Calculated results with some random noise added

Within approximate HSE06, a complex of a B atom occupying a N site and Mg in place of one B atom in bulk hexagonal BN is found to have a binding energy of the pair in charge state -1 of 2.43 eV.
Nitrogen replacing an oxygen atom beside magnesium in place of one hafnium atom in monoclinic HfO2 was studied in approximate HSE06, where its binding energy (positive if they attract) (Mg_Hf(-2) + N_O(-1) → Mg_Hf–N_O(-3)) equals -0.64 eV.
C on Ge's site next to Ga on Ge's site in germanium was studied in approximate HSE06, where its binding energy evaluated at the valence band's top equals 0.45 eV.
The S_Si-Cl_i pair in diamond cubic Si in Fd-3m was studied in approximate HSE06, where its neutral binding energy equals 2.4 eV.
Within approximate HSE06, a single Al atom replacing Ti paired with the V_O defect at nearest-neighbour distance in rutile (TiO2) (remark: sensitive to the host's soft mode) is found to have a pair binding energy at total charge +1 of 0.44 eV.
Within approximate HSE06, substitutional Al on the Si site and substitutional O on the C site side by side in 4H-SiC is found to have a neutral complex dissociation energy of 3.12 eV.
The nearest-neighbour configuration of Ca on the Al sublattice and Be substituting for Al in wurtzite AlN was studied in approximate HSE06, where its binding energy of the pair in charge state -2 equals 0.05 eV.
Within approximate HSE06, O in place of one Se atom next to a W vacancy in bulk 2H-WSe2 is found to have a binding energy associated with O_Se(0) + v_W(-1) → O_Se–v_W(-1) of 0.64 eV.
Within approximate HSE06, the 1NN complex of the O_N substitutional defect with substitutional C on the N site in sinoite (Si2N2O) (remark: C_N–O_N(0) has rearranged away from the named sites) is found to have an energy released by the reaction C_N(-1) + O_N(+1) → C_N–O_N(0) of 0.79 eV.
Within approximate HSE06, interstitial fluorine beside a F_i interstitial in α-quartz SiO2 (remark: the host may rearrange around F_i–F_i(0); F_i can rearrange into a lower defect) is found to have a neutral complex dissociation energy of 2.41 eV.
The F_i defect next to an interstitial H atom in bixbyite In2O3 was studied in approximate HSE06 (remark: F_i can rearrange into a lower defect), where its complex binding energy, F_i(0) + H_i(+1) → F_i–H_i(+1) equals 0.14 eV.
Within approximate HSE06, a nearest-neighbor pair of oxygen replacing a nitrogen atom and beryllium replacing a gallium atom in wurtzite GaN is found to have a binding energy with pair and constituents neutral of 4.07 eV.
Within approximate HSE06, the N monovacancy in the first coordination shell of an interstitial H atom in β-Si3N4 (remark: the host may rearrange around v_N–H_i(0)) is found to have a binding energy of the pair in charge state 0 of 2.93 eV.
A single H interstitial directly beside a single B atom replacing Ge in zinc-blende SiGe (an ordered alloy) was studied in approximate HSE06, where its binding energy of the complex formed via B_Ge(-1) + H_i(-1) → B_Ge–H_i(-2) equals -0.24 eV.
Cl on the O site paired with Y at an Al site in α-Al2O3 was studied in approximate HSE06, where its binding energy for all-neutral constituents equals 0.62 eV.
A Li_Zn substitution paired with Li at a Zn site in InGaZnO4 in P2/m (an ordered alloy) was studied in approximate HSE06 (remark: the host may rearrange around Li_Zn–Li_Zn(0)), where its binding energy associated with Li_Zn(0) + Li_Zn(0) → Li_Zn–Li_Zn(0) equals 0.36 eV.
A complex of Si on the Ga site and interstitial H in beta-Ga2O3 in C2/m was studied in approximate HSE06, where its neutral-state association energy equals 0.09 eV.
Li in place of one Zn atom paired with a vacancy on the Zn site in wurtzite ZnO was studied in approximate HSE06 (remark: Li_Zn probably holds its hole too weakly here), where its energy released by the reaction Li_Zn(-1) + v_Zn(-2) → Li_Zn–v_Zn(-3) equals -1.21 eV.
Within approximate HSE06, the C_As-Te_As complex in CuAu-type InGaAs2 (an ordered alloy) is found to have a binding energy of the complex formed via C_As(-1) + Te_As(+1) → C_As–Te_As(0) of 0.06 eV.
Within approximate HSE06, Ge on Y's site next to interstitial O in bixbyite Y2O3 (remark: the host may rearrange around Ge_Y–O_i(+3)) is found to have a binding energy (attraction positive) for Ge_Y(+1) + O_i(+2) → Ge_Y–O_i(+3) of 0.2 eV.
A complex of a Hf atom occupying a La site and Y at a La site in hexagonal La2O3 was studied in approximate HSE06 (remark: a level of Hf_La(0) may be missing), where its binding energy of the 0 complex equals 0.56 eV.
Within approximate HSE06, one Sn atom in place of a host Ga atom and the Te-on-As substitution on neighbouring sites in zinc-blende GaAs is found to have a stabilization energy of the pair in Sn_Ga(+1) + Te_As(+1) → Sn_Ga–Te_As(+2) of -0.48 eV.
N on O's site next to P on Si's site in zircon, ZrSiO4 was studied in approximate HSE06 (remark: the host may rearrange around N_O–P_Si(+3)), where its binding energy (attraction positive) for N_O(+2) + P_Si(+1) → N_O–P_Si(+3) equals -0.84 eV.
Within approximate HSE06, Y substituting for Zr in the first coordination shell of a single Cl atom replacing O in monoclinic ZrO2 is found to have a binding energy for all-neutral constituents of 4.89 eV.